Machine-learning estimates, not calculations

Crystal	Theory	Interfacial work of separation [J/m^2]
P-6m2 NbN(10-11) on R-3m MoB2(10-14)	surrogate r2SCAN+rVV10	4.29